Approximate values from a learned model for known or invented materials (not calculations).

At the ML-r2SCAN level, Y3ScSi19C7 (space group Cm) shows a ∂Eg/∂p of -10 meV/GPa.
At the ML-r2SCAN level, orthorhombic Sm2TiO5 (remark: 4f levels left out) shows a ∂Eg/∂p of 12 meV/GPa.
At the ML-r2SCAN level, KLaIn8Ga2Se18 (space group Imm2) shows a ∂Eg/∂p of 12 meV/GPa.
At the ML-r2SCAN+rVV10 level, KCaPS4 (space group Pnma) shows a ∂Eg/∂p of -63 meV/GPa.
According to ML-r2SCAN+rVV10, C8H9B3O (space group P-1) has a ∂Eg/∂p of -140 meV/GPa.
According to ML-r2SCAN+U, AlTi3O8 (space group P-1) has a ∂Eg/∂p of -2 meV/GPa.
At the ML-r2SCAN level, Te3Sb2(PO4)6 (space group R3) shows a ∂Eg/∂p of 7 meV/GPa.
According to ML-r2SCAN+U, Cr3O5F3 (space group Pmn21) has a ∂Eg/∂p of -6 meV/GPa.
At the ML-r2SCAN+rVV10 level, CdGa2Te3Se (space group P2_1/c) shows a ∂Eg/∂p of 16 meV/GPa.
At the ML-r2SCAN+U level, MnV2O6 (space group Cm) shows a ∂Eg/∂p of -54 meV/GPa.
According to ML-r2SCAN+rVV10, B26H22Bi2I6S4 (space group P-1) has a ∂Eg/∂p of -68 meV/GPa.
According to ML-r2SCAN+rVV10, Zr6CBr12 (space group Pnnm) has a ∂Eg/∂p of -17 meV/GPa.
According to ML-r2SCAN+rVV10, Sr3Se2S (space group P-3m1) has a ∂Eg/∂p of -45 meV/GPa.
According to ML-r2SCAN+rVV10, La2Se2S (space group Ibam) has a ∂Eg/∂p of -51 meV/GPa.
According to ML-r2SCAN+rVV10, HgZnS2 (space group I-42d) has a ∂Eg/∂p of 36 meV/GPa.
At the ML-r2SCAN level, Ca2ThSi8O20 (space group I422) shows a ∂Eg/∂p of 27 meV/GPa.